# Predictions of a model fitted to DFT for known or invented materials

With ML-r2SCAN, we obtain for intermetallic Y5CuPd4 (P4/mmm) a smallest eigenvalue of the unscreened plasma frequency tensor of 5.19 eV. With ML-r2SCAN+rVV10, we obtain for Ba3Ca3Al4P8 (Fmmm) (at 300 K) a heat-capacity-weighted relative anharmonic linewidth (% of phonon frequency) of 1.83. Calculations on intermetallic Y3ScAl8 (P3m1) with ML-r2SCAN yield an interband ε2 at 1 eV of 29.0. Calculations on Y3BS6 (P-3) with ML-r2SCAN shifted to the HSE06 gap yield a photon energy at which the direct absorption coefficient reaches 10 μm⁻¹ of 3.51 eV. Calculations on the silver sodium cadmium oxide AgNaCdO2 (C2/c) with ML-r2SCAN shifted to the HSE06 gap yield a photon energy at which the direct absorption coefficient reaches 1 μm⁻¹ of 2.59 eV. Calculations on intermetallic HfPrNiGa (F-43m) with ML-r2SCAN yield a 550 nm reflectance of 50.2 %. With ML-r2SCAN+SOC, we obtain for C12H10Cl2CdN2 (P-1) a spin-splitting coefficient α for conduction electrons of 0.0000 eV Å. With ML-r2SCAN+U, we obtain for Mn2GdSbO6 (C2/c) an energy by which FM order is favored over the best competing order of -13 meV per magnetic atom. With ML-r2SCAN+rVV10, we obtain for the strontium gold arsenide Sr2AuAs (R-3m) an electron effective mass in the ab plane of 0.265 m0. With ML-r2SCAN, we obtain for CaAg2InS4 (I-42m) a Pugh's ductility index (B/G) of 3.86. Calculations on AlAs2O7 (C2/c) with ML-r2SCAN+U yield a constant-volume specific heat capacity at 298 K of 0.600 J/(g K). With ML-r2SCAN+rVV10, we obtain for C10H10O12Cd2 (P2_1/c) a hole density-of-states effective mass of 6.5 m0.